Approximate values: calculated results with some random noise added.

For Sb for Si in plane 1 (site 5, with 4 Ti and 2 Si as neighbours) at a contact of amorphous Ti0.50(Si,Ge)0.50 on Si0.5Ge0.5, wide sample 4, the segregation energy from the bulk at the approximate HSE06 with spin–orbit coupling (Ansatz) level of theory is about -0.64 eV.
For Sn migration by the vacancy mechanism in Al (Fm-3m, fcc, on Al's site, paired with a vacancy of Al), we find the approximate DFT-r2SCAN migration barrier (in all three dimensions) to be about 1.1 eV.
Next is Nb5Sb4/CdSe(0001) (remark: this method failed its lab check), where approximate r²SCAN with HSE06 band edges puts the electron barrier at about -0.1 eV.
The entry for the Se-on-As substitutional defect at the interface of AlAs on (001)-oriented GaAs (sheet concentration of 1.56×10¹⁴ atoms/cm²) records the approximate DFT-HSE06 segregation energy (from the interior of GaAs) as -0.1 eV.
Q: What is the approximate DFT-r2SCAN unrelaxed work of separation for Pd on amorphous ZrO2 (remark: a learned potential made the glass)? A: 1.0 J/m².
Applied to RbMnF3(111) on top of Cu2CdSiS4(110), approximate r²SCAN+rVV10 with HSE06 band edges gives the conduction offset (film less substrate) as about 1.56 eV.
For the transition level above valence band (0/-1) of F_O–Va_O in HfO2 (hafnium dioxide) (Pca21), approximate PBE0 yields about 5.69 eV.
For the AuIn2(111)/ML GaTe contact, we find the approximate r²SCAN+rVV10 unrelaxed work of separation to be about 0.16 J/m².
Going by approximate DFT-r2SCAN, the upper bound on the migration barrier (in all three dimensions) for Si migration by the interstitial mechanism in GaN (P63mc, wurtzite, charge +4) (remark: In r2SCAN another form that isn't compact lies up to 0.1 eV below the one that the barrier counts from) should be about 2.10 eV.
The approximate DFT-r2SCAN binding energy (positive if they attract) (v_O(+2) + v_Ti(-1) → v_O–v_Ti(+1)) for Va_O–Va_Ti in rutile titanium(IV) oxide (remark: sensitive to the host's soft mode; the host may rearrange around v_O–v_Ti(+1); the host may rearrange around v_Ti(-1)) is about 1.4 eV.
Q: What is the approximate DFT-r2SCAN upper bound on the migration barrier (within the (0 0 1) plane) for interstitial hydrogen diffusion in Al2O3 (aluminium oxide) (C2/m, θ-phase, charge state -1)? A: about 1.29 eV.
With the approximate r²SCAN+rVV10 with HSE06 band edges functional, the hole barrier from the lower sheet into the upper for the In2Se3-tet/MoSi2N4 vdW heterojunction (remark: this method failed a lab check: barrier for holes) works out to -1.00 eV.
Within approximate DFT-r2SCAN, the transition level above valence band (0/-2) for Ca_Zr–Ge_Zr in monoclinic zirconium oxide (P21/c) (remark: the host may rearrange around Ca_Zr–Ge_Zr(0)) comes to about 0.5 eV.
When F_O–Sn_Ga in InGaZnO4 (indium gallium zinc oxide) (P2/m, chemically ordered alloy) is treated with approximate DFT-HSE06, the binding energy (positive if they attract) (between neutral defects) is -0.60 eV.
